Machine-learning estimates, not calculations

Formula; Theory; Remark; Separation work [J/m²]
Pnma LaScO3(100) on Pnma CaSnO3(001); ML-estimated r2SCAN+rVV10; -; 2.9
MgAu(100) [Pm-3m] on RbI(100) [Fm-3m]; ML-estimated r2SCAN+rVV10; this method failed a lab check: work of separation; 0.44
Fm-3m Ag(111) on R-3c Zr3O(10-11); ML-estimated r2SCAN+rVV10; -; 2.36
GdVO4(110) [I41/amd] on ZnO(10-10) [P63mc]; ML-estimated r2SCAN+rVV10; -; 0.96
NbP(101) [I41md] on Cu2GeTe3(010) [Imm2]; ML-estimated r2SCAN+rVV10; -; 1.91
Bi(0001) [R-3m] on Sm2O2S(01-11) [P-3m1]; ML-estimated r2SCAN+rVV10; this method failed a lab check: work of separation; 0.28
Pnma SrHfO3(101) on Cmcm Sr3Sn2O7(100); ML-estimated r2SCAN+rVV10; -; 2.83
IrGe(011) [Pnma] on SrRuO3(010) [Pnma]; ML-estimated r2SCAN+rVV10; -; 1.81
Fm-3m Mg2Sn(111) on P42/mnm MgF2(101); ML-estimated r2SCAN+rVV10; -; 0.51
P63/mmc Pt2Si3(10-10) on P4/nmm LaOF(001); ML-estimated r2SCAN+rVV10; this method failed a lab check: work of separation; 1.04
PtGe(101) [Pnma] on CuAl(11-2) [C2/m]; ML-estimated r2SCAN+rVV10; -; 2.62
ScNi2(111) [Fd-3m] on BeO(11-20) [P63mc]; ML-estimated r2SCAN+rVV10; this method failed a lab check: work of separation; 1.14
V3B2(100) [P4/mbm] on PrMg(100) [Pm-3m]; ML-estimated r2SCAN+rVV10; -; 3.26
BaCu2O2(101) [I41/amd] on BN(0001) [P63/mmc]; ML-estimated r2SCAN+rVV10; -; 0.33
Pnma Ni2Ge(001) on I4/mmm Sr4As2O(001); ML-estimated r2SCAN+rVV10; this method failed a lab check: work of separation; 1.78
CoGa(110) [Pm-3m] on Na2HgO2(110) [I4/mmm]; ML-estimated r2SCAN+rVV10; this method failed a lab check: work of separation; 0.93